Estimates, from a fitted model

Columns: ML-estimated linear expansion coefficient [10⁻⁶/K]; ML-estimated mean atomic volume [Å³ per atom]; ML-estimated melting point [kelvins]; ML-estimated bulk modulus [GPa]
CaCu3Ti3.7Fe0.3O12 = 9.4 10.08 1775 210
GeGa4 = 17.0 19.69 396 61
Cs3Cu2S4 = 28.3 30.4 919 20
CsSb4Te6 = 20.8 35.0 867 28
Al1.977Fe0.0084Ho0.0196Si0.995O5 = 7.0 10.07 1929 180
CsSc2BiO6 = 9.9 14.88 1771 100
CoIn4 = 17.0 22.3 724 67
VPt5 = 9.9 14.71 1727 260
SnZrF7 (Pm-3m) = 5.4 17.39 948 41
orthorhombic H2Ti2Ge2O9 (Pbcn, #60) = 9.5 10.25 1173 110
YbH2BrO2 = 15.8 12.51 1049 55
K6Ce2Mo3O16 = 17.9 16.98 1285 48
Tl4As2S7 = 22.1 26.6 665 21
CsGd3BrCl9 = 24.0 27.7 946 28
SnIn6Se10 = 12.8 27.7 1098 33
MgNb2B = 7.8 15.55 1876 140
Sr2B5ClSe9 = 17.3 22.3 1053 33
SOBr2 = 36.6 27.2 241 7.3
Zr4Cl2O = 11.5 19.29 1625 100
AgMgP = 17.2 17.99 1377 76
cubic Lu2Ti2Se7 (Fd-3m, #227) = 14.1 22.9 1504 63
S0.3OsSe1.7 = 7.3 17.13 1762 180
Ba4YAl3O10 = 9.6 15.94 2021 100
SrGa2SnSe6 = 11.4 26.9 1128 35
SrV2Cu2O8 = 8.9 12.98 1443 63
Bi6S2O15 = 12.3 14.64 1178 60
Ho6TiO11 = 8.7 13.45 2404 160
Ho0.99Ti0.01 = 10.2 31.1 1669 41
Mg2ZnF6 = 10.6 11.06 1350 100
Mo0.81V0.19 = 6.1 15.13 2520 240
C0.95Ge0.05O = 28.1 17.98 190 4.1
trigonal AlIn6Ti10 (P3221, #154) = 11.9 18.76 1528 110